Neither calculated nor measured, every value below is a machine-learned model's estimate of what the named method would find. Some random noise has been added.

The entry for the RuAl(110)/Y-ended YB2(11-21) (aluminium diboride structure) interface with N at an areal density of 8.4 nm^-2 (remark: not checked against measurements) records the ML-r2SCAN work of separation (relaxed separated slabs minus the joined interface, per unit area, with the impurity on its preferred side) as about 1.1 J/m².
Density functional theory with ML-r2SCAN puts the relaxed work of separation (impurity left on the energetically preferred surface) for Sb(0001)/ruthenium diboride-type RuB2(110) with a sheet density of 5.3e14 C atoms per cm² between film and substrate (remark: not checked against measurements) at about 0.8 J/m2.
Note on Sb(0001) deposited over 13.3 atoms/nm² of B on Ta2Si(101) (CuAl2 structure) (remark: this method has passed no lab check, and failed one on pairs that react): relaxed separation energy per unit area with ML-r2SCAN+rVV10 is about 1.0 J/m2.
We report the ML-r2SCAN work of adhesion (energy per area to part the interface into relaxed surfaces, leaving the impurity where the energy is lower) for the CuPd(110)/WO3(010) (monoclinic tungsten trioxide structure) interface after the addition of 6.3e14 H atoms per square centimetre (remark: not checked against measurements) as 0.2 J/m2.
ML-r2SCAN+rVV10 puts the interfacial work of separation (both surfaces relaxed, impurity retained by the one that binds it more strongly) for the Al3Sc(111)/WSi2(001) (molybdenum disilicide structure) interface after the addition of 8.5 atoms of P per square nanometre (remark: this method has passed no lab check, and failed one on pairs that react) at 1.6 J/m2.
For K(110) in contact with rock salt-type TiN(110) across an interface containing 2.6e14 S atoms per square centimetre (remark: not checked against measurements), ML-r2SCAN gives the impurity-modified work of separation as 1.1 J/m2.
For the work of separation after relaxation of Au(001) on NiSi(011) (MnP structure) with a sheet density of 8.1e14 Cl atoms per cm² where the two meet (remark: this method has passed no lab check, and failed one on pairs that react), ML-r2SCAN+rVV10 yields 0.27 J/m2.
Checked the ML-r2SCAN+rVV10 relaxed work of separation for the Na(110)-on-Si-ended CoSi(111) (FeSi structure) interface carrying 1.1e15 H atoms per square centimetre (remark: this method has passed no lab check, and failed one on pairs that react) and got 1.4 J/m².
The work of adhesion (energy per area to part the interface into relaxed surfaces, leaving the impurity where the energy is lower) obtained with ML-r2SCAN+rVV10 for C-ended W2C(110) (ζ-Fe2N structure) coated with TiN(001), with O at an areal density of 7.5 nm^-2 at the boundary (remark: this method has passed no lab check, and failed one on pairs that react) is 1.8 J/m2.
Entry for TiN(001) bonded to corundum-type Al2O3(0001) with 7.2e14 N atoms per square centimetre in between (remark: not checked against measurements): ML-r2SCAN film-substrate work of separation (including relaxation, with the impurity remaining on the surface where it is more stable) = 0.61 J/m2.
Note that the ML-r2SCAN relaxed separation work (lower of the values for leaving the impurity on the film or on the substrate) for an overlayer of Cu(001) on TaN(110) (rock salt structure) with B at 0.77 monolayer coverage at the buried interface (remark: not checked against measurements) is 2.93 J/m2.
We report the ML-r2SCAN+rVV10 relaxed adhesion energy (work per area to split the interface, minimized over which surface keeps the impurity) for an interface holding 2.25 ML of Cl between Ba(110) and TaN-ended Ta2N(10-11) (ε-Fe2N structure) (remark: this method has passed no lab check, and failed one on pairs that react) as 0.6 J/m².
